Crystal; Space group; System; Functional; Remark; Result
Ce3Au3Bi4; #220; evaluated at temperature T = 300 K; ML-r2SCAN+rVV10; -; monoisotopic lattice thermal conductivity 1.47 W/mK
ordered Sr0.5Ca0.5Cl2; #13; -; ML-r²SCAN; -; B_0 33.6 GPa
Sc3Al5O12; #230; neutral vacant O site, O-rich regime; ML-r²SCAN; -; energy of formation 6.69 eV
Hf2ZrS5Se; #14; -; ML-HSE06; -; predicted energy band gap 1.49 eV
YCoInO5; #47; -; ML-r2SCAN+U; -; predicted energy band gap 0.32 eV
β-Al1.25In0.25Ga0.5O3/β-Al0.25Ga1.75O3 on β-Al0.25In0.5Ga1.25O3(001); -; -; an ML model of a dielectric-dependent hybrid+SOC; this method failed a lab check; conduction-band edge of β-Al0.25Ga1.75O3 above that of β-Al1.25In0.25Ga0.5O3 -0.49 eV
Pb-terminated PbTiO3(100) with a Mo(110) overlayer; -; -; ML-r2SCAN+rVV10; this method failed a lab check; work of separation 1.28 J/m2
CdAl gate on amorphous ZrO2; -; -; ML-r²SCAN; "a learned potential made the glass; this method failed a lab check"; Φ_m,eff 3.65 eV
glassy In0.48Zn0.39Zr0.13Ox; -; -; ML-r2SCAN+rVV10; a learned potential made the glass; formation energy relative to the pure elements -1.99 eV per atom
Ir2VO7; P2/c; -; ML-r²SCAN; -; electrical resistivity at 300 K 48 micro-ohm cm
Li2PaBr6; P-31m; (11-20) surface; ML-r2SCAN+rVV10; -; E_vac − E_VBM 5.34 eV
Mg2Ti3O8; #186; -; ML-r²SCAN; without LO-TO splitting; highest-frequency Γ mode without LO–TO splitting 742 cm-1
Hf4Mg3Zr3N5; #227; (311) face; ML-r2SCAN+rVV10; -; specific surface energy 1.97 J/m2
Li2CaSiO4; #14; evaluated at temperature T = 300 K; ML-r²SCAN; -; monoisotopic lattice thermal conductivity 4.7 W/mK
amorphous Si24Ge10Sb8Te58; -; -; ML-r2SCAN+rVV10; a learned potential made the glass; density (d) 4.74 g/cm3
Hf3TiZn8Se16; P6322; (11-22) surface, from the bulk band edges; ML-HSE06; -; E_vac − E_VBM 6.01 eV